Neural-network predictions for known or invented materials (not first-principles results)

Compound & Space group & Functional & Result \\
\hline
ScPt4Sb & F-43m & ML-DFT-r2SCAN & plasma frequency 2.9 eV \\
Pd$_3$Rh$_5$ & Pbam & ML-r2SCAN, from the Fermi surface & mean plasma frequency 5.9 eV \\
La$_7$ScPt$_4$ & Cm & ML-DFT-r2SCAN & plasma frequency 2.0 eV \\
Sc2SnAl4Ge3 & P-4m2 & ML-DFT-r2SCAN & plasma frequency 4.8 eV \\
HfVPd17 & R3m & ML-DFT-r2SCAN & plasma frequency 3.5 eV \\
Mg$_2$AgNb$_8$ & P4/mmm & ML-DFT-r2SCAN & plasma frequency 3.9 eV \\
Cr4LaTe5 & P63/mcm & ML-r2SCAN+rVV10 & plasma frequency 2.1 eV \\
Ba3Na5Tl5HPd3 & P-6 & ML-r2SCAN, from the Fermi surface & mean plasma frequency 2.5 eV \\
AlGa2Sb3 & Fm-3m & ML-r2SCAN+rVV10 & plasma frequency 4.9 eV \\
Ho5Ga3 & P4/ncc & ML-DFT-r2SCAN & plasma frequency 1.6 eV \\
Ti$_4$In$_3$Ni$_3$Te$_2$O$_9$ & P2$_1$/m & ML-DFT-r2SCAN & plasma frequency 2.2 eV \\
Co2Ni2Al5 & P-1 & ML-DFT-r2SCAN & plasma frequency 3.6 eV \\
CuSbAs$_2$ & Cm & ML-DFT-r2SCAN & plasma frequency 2.0 eV \\
W$_3$Pt$_2$ & P4/mmm & ML-DFT-r2SCAN & plasma frequency 5.3 eV \\
Cr$_2$Os$_3$Au & R$\bar{3}$m & ML-DFT-r2SCAN & plasma frequency 3.8 eV \\
Ag$_3$NiBr$_8$ & C2/m & ML-r2SCAN+U+rVV10 & plasma frequency 1.5 eV \\
Mn3VFeBi & R32 & ML-DFT-r2SCAN & plasma frequency 2.7 eV \\
ZrNiRhAu & Pmmm & ML-DFT-r2SCAN & plasma frequency 2.6 eV \\
Ti2Al3In3O2 & Ibam & ML-DFT-r2SCAN & plasma frequency 3.3 eV \\
ZrTaBC & Cmcm & ML-DFT-r2SCAN & plasma frequency 3.7 eV \\
LaCo$_2$B$_2$N & I4mm & ML-DFT-r2SCAN & plasma frequency 2.7 eV \\
BaPd$_2$Sn$_2$ & P2$_1$/m & ML-DFT-r2SCAN & plasma frequency 4.1 eV \\
TiTaSe$_4$ & C2/m & ML-r2SCAN+rVV10 & plasma frequency 3.6 eV \\
ZrPt$_5$Au$_2$ & Fmmm & ML-DFT-r2SCAN & plasma frequency 3.9 eV \\
Ni$_3$Zn$_2$Rh$_8$ & Cmmm & ML-DFT-r2SCAN & plasma frequency 4.0 eV \\
VRh6Pt5 & Cmmm & ML-DFT-r2SCAN & plasma frequency 5.3 eV \\
PdAg$_4$Au$_2$ & Cmmm & ML-DFT-r2SCAN & plasma frequency 6.6 eV \\
YScZr$_2$Sb$_2$ & I4mm & ML-DFT-r2SCAN & plasma frequency 3.2 eV \\
CaLa$_4$Mg & P4/mmm & ML-DFT-r2SCAN & plasma frequency 2.5 eV \\
HfTl$_4$TeS$_2$ & R$\bar{3}$m & ML-DFT-r2SCAN & plasma frequency 1.6 eV \\
SrAu$_4$Zn$_2$ & I4mm & ML-DFT-r2SCAN & plasma frequency 5.2 eV \\
Ba$_5$Zr$_2$Ag$_3$SnRh$_5$ & Pbam & ML-DFT-r2SCAN & plasma frequency 2.2 eV \\